(42-1) Sc2W4Ga3C3 surface (space group C2/c) | ML-r2SCAN | adsorption energy of F by r2SCAN: -2.18 eV
Al2SbSe4 (space group P4/nnc), at T = 300 K | ML-r2SCAN+rVV10 | isotopically pure lattice thermal conductivity: 3.10 W/(m K)